Machine-learning estimates, not calculations

Calculations on the Sc2C (0001)/PbS (100) interface with ML-r2SCAN+rVV10 (remark: this method failed a lab check: work of separation) yield a work of separation of 2.6 J/m².

With ML-r2SCAN+rVV10, we obtain for the VNi3 (112)/Sb2Te (0001) interface a work of separation of 2 J/m².

Calculations on the Cr3C (010)/CoPt (001) interface with ML-r2SCAN+rVV10 yield a work of separation of 5.8 J/m².

Calculations on the AlN (10-10)/CaZn2As2 (10-11) interface with ML-r2SCAN+rVV10 yield a work of separation of 1.1 J/m².

Calculations on the NbRh3 (100)/CrB4 (100) interface with ML-r2SCAN+rVV10 yield a work of separation of 6 J/m².

Calculations on the Ta3Al2C (110)/Li (110) interface with ML-r2SCAN+rVV10 yield a work of separation of 2.4 J/m².

Calculations on the SmRh (110)/AlF3 (01-12) interface with ML-r2SCAN+rVV10 (remark: this method failed a lab check: work of separation) yield a work of separation of 1.1 J/m².

Calculations on Fm-3m Co2MnSi(211) on P63/mmc Tc(10-11) with ML-r2SCAN+rVV10 yield a work of separation of 4.9 J/m².